Machine-learning estimates for known or invented materials:

a-Si₂₄.₁Mg₉.₁Sc₆.₃O₄₇.₈N₁₂.₇
functional: ML-r2SCAN
remark: a learned potential made the glass
predicted Eg including tail states: 3.39 eV

a-Al₂₅.₆Si₉.₂Sc₃.₄O₆₁.₈
functional: ML-r2SCAN
remark: a learned potential made the glass
predicted Eg including tail states: 4.33 eV